Machine-learning estimates for real and hypothetical materials:

Task: estimate the ML-r²SCAN+rVV10 result for amorphous hafnium scandium yttrium oxide (Sc/(Hf+Sc+Y) = 0.08, Y/(Hf+Sc+Y) = 0.06) (remark: a learned potential made the glass).
Answer: Young's modulus 148 GPa

Q: What does ML-r²SCAN+rVV10 give for a-Tl–Te (6 at.% Tl and 94 at.% Te) (remark: a learned potential made the glass)?
A: The Young's modulus is 19.8 GPa.

Task: estimate the ML-r²SCAN+rVV10 result for a-Mg–C–N (35 at.% Mg, 49 at.% C and 16 at.% N, 3.125 g/cm3) (remark: a learned potential made the glass).
Answer: Young's modulus 317 GPa

Task: estimate the ML-r²SCAN+rVV10 result for a-In–Se–S (32 at.% In, 37 at.% Se and 31 at.% S) (remark: a learned potential made the glass).
Answer: Young's modulus 31.4 GPa

Task: estimate the ML-r²SCAN+rVV10 result for amorphous Si99Bi1 oxide (remark: a learned potential made the glass).
Answer: Young's modulus 66 GPa

Q: What does ML-r²SCAN+rVV10 give for a-Ge–Sb–Te–S (20 at.% Ge, 40 at.% Sb, 16 at.% Te and 24 at.% S) (remark: a learned potential made the glass)?
A: The Young's modulus is 27.8 GPa.

Q: What does ML-r²SCAN+rVV10 give for a-Ag–Si–Sb–Se (4 at.% Ag, 29 at.% Si, 26 at.% Sb and 41 at.% Se) (remark: a learned potential made the glass)?
A: The Young's modulus is 29.3 GPa.

Task: estimate the ML-r²SCAN+rVV10 result for a-Mg–In–Se (29 at.% Mg, 18 at.% In and 53 at.% Se) (remark: a learned potential made the glass).
Answer: Young's modulus 41.6 GPa

Q: What does ML-r2SCAN meta-GGA give for Co–W–Sr metallic glass (51 at.% Co, 29 at.% W and 20 at.% Sr) (remark: a learned potential made the glass; the modulus is about 15% above a fully relaxed glass's)?
A: The Young's modulus is 67 GPa.

Q: What does ML-r²SCAN+rVV10 give for a-Sb–Te–S (53 at.% Sb, 18 at.% Te and 29 at.% S) (remark: a learned potential made the glass)?
A: The Young's modulus is 23.0 GPa.

Q: What does ML-r2SCAN meta-GGA give for amorphous Fe43Al32N25 (remark: a learned potential made the glass; the modulus is about 15% above a fully relaxed glass's)?
A: The Young's modulus is 157 GPa.

Q: What does ML-r²SCAN+rVV10 give for Al–C metallic glass (74 at.% Al and 26 at.% C, 2.618 g/cm3) (remark: a learned potential made the glass)?
A: The Young's modulus is 170 GPa.

Q: What does ML-r2SCAN meta-GGA give for Nb–Ti–Si metallic glass (49 at.% Nb, 36 at.% Ti and 15 at.% Si) (remark: a learned potential made the glass; the modulus is about 15% above a fully relaxed glass's)?
A: The Young's modulus is 123 GPa.

Q: What does ML-r²SCAN+rVV10 give for amorphous Si78Mg12B10 oxynitride with 17% N (remark: a learned potential made the glass)?
A: The Young's modulus is 87 GPa.

Q: What does ML-r²SCAN+rVV10 give for a-Si9C (2.618 g/cm3) (remark: a learned potential made the glass)?
A: The Young's modulus is 143 GPa.

Task: estimate the ML-r2SCAN meta-GGA result for amorphous Ni80W7Zr13 (remark: a learned potential made the glass; the modulus is about 15% above a fully relaxed glass's).
Answer: Young's modulus 129 GPa

Task: estimate the ML-r²SCAN+rVV10 result for amorphous Ga/Zn-doped In2O3 (16 cation % Ga and 8 cation % Zn) (remark: a learned potential made the glass).
Answer: Young's modulus 109 GPa

Q: What does ML-r²SCAN+rVV10 give for amorphous Ge23In16Se61 (remark: a learned potential made the glass)?
A: The Young's modulus is 25.0 GPa.

Q: What does ML-r²SCAN+rVV10 give for a-SnGaHfOx (Sn:Ga:Hf = 43:37:20) (remark: a learned potential made the glass)?
A: The Young's modulus is 133 GPa.

Q: What does ML-r²SCAN+rVV10 give for a-HfZnTeOx (Hf:Zn:Te = 56:28:16) (remark: a learned potential made the glass)?
A: The Young's modulus is 109 GPa.

Q: What does ML-r²SCAN+rVV10 give for amorphous Ge71Nb20Hf9 oxide (remark: a learned potential made the glass)?
A: The Young's modulus is 52.4 GPa.

Q: What does ML-r²SCAN+rVV10 give for amorphous tantalum phosphorus oxide (Ta0.94P0.06O2.5) (remark: a learned potential made the glass)?
A: The Young's modulus is 88 GPa.

Q: What does ML-r²SCAN+rVV10 give for amorphous Hf78Mg14Si8 oxide (remark: a learned potential made the glass)?
A: The Young's modulus is 142 GPa.

Task: estimate the ML-r²SCAN+rVV10 result for amorphous B30Se46Te24 (remark: a learned potential made the glass).
Answer: Young's modulus 19.2 GPa